* Cs2Se3 [Cmc21], (110)-oriented surface, from the bulk band edges: ML-r2SCAN+rVV10 valence band maximum below the vacuum level 3.88 eV